crystal	symmetry	method	n∞
barium iron americium oxide (Ba3Fe2AmO9)	C2/m	ML-r2SCAN shifted to the HSE06 gap	2.61
PrAsO4	P21/c	ML-r2SCAN shifted to the HSE06 gap	1.85
Al4Ge3Sb4SiO24	Cmm2	ML-r2SCAN+rVV10 shifted to the HSE06 gap	1.88
La2HfN2Se2	P1	ML-r2SCAN shifted to the HSE06 gap	2.72
Mg8Ir4Ru4Se3O21	Pnnm	ML-r2SCAN shifted to the HSE06 gap	2.69
magnesium iron tantalum sulfide (Mg2FeTa2S8)	C2/c	ML-r2SCAN+U shifted to the HSE06 gap	2.80
B24H26Br2S2	Pbca	ML-r2SCAN+rVV10 shifted to the HSE06 gap	1.83
calcium bismuth silver selenide (CaBiAgSe3)	P2_1/m	ML-r2SCAN shifted to the HSE06 gap	3.11
Cs4Co4TeSe7O32	P2_1	ML-r2SCAN+U shifted to the HSE06 gap	1.78
RaZnPH	P3m1	ML-r2SCAN shifted to the HSE06 gap	2.81
NaMn(SeO4)2	C2/m	ML-r2SCAN+U shifted to the HSE06 gap	1.78
BaAlF5	C2/c	ML-r2SCAN shifted to the HSE06 gap	1.424
KPrBe2Tl2F10	P2	ML-r2SCAN shifted to the HSE06 gap	1.596
copper yttrium uranium sulfide (Cu3Y2US6)	C2/m	ML-r2SCAN+rVV10 shifted to the HSE06 gap	2.77
NpS2ICl	P-1	ML-r2SCAN+rVV10 shifted to the HSE06 gap	2.36
Si3Te2AsSe3S6	P-1	ML-r2SCAN+rVV10 shifted to the HSE06 gap	2.64